Estimates, from a fitted model

Columns: ML-estimated ionization energy [eV]; ML-estimated modulus of compression [GPa]; ML-estimated dielectric constant; ML-estimated characteristic Debye temperature [kelvin]; ML-estimated energy gap [eV]
Zn1.39Sn0.61N2 5.67 143 12.4 464 1.4
In1.38Ag0.62Se2.01 5.86 44.2 11.1 174 1.2
AgAlBeBr4I2 7.13 13.8 5.1 122 4.4
CsK2Mg2Sb3Zn 2.65 23.1 12.4 203 0.9
Tb4P7 4.58 85 18.7 342 0.79
CdPRb 3.78 32.1 12.5 226 1.0
As2BeSn 5.19 70 12.9 347 1.2
Cl14Rb4Sn3 7.10 12.1 7.4 152 2.8